At the ML-r2SCAN with HSE06 band edges level, Cu-site Mg (Mg_Cu) in hexagonal AgCuGa2O4 [P-6m2, #187] (remark: further charges may be stable) shows a transition level above valence band (+1/0) of 1.60 eV.